Values estimated by a neural network for materials that may not exist

ML-r²SCAN+U predicts that GaCr3(BO3)4 [R32] has a vibrational energy at 0 K of 106 meV per atom.
ML-r²SCAN gives CaMgPF [P4/nmm] a vibrational energy at 0 K of 43.6 meV per atom.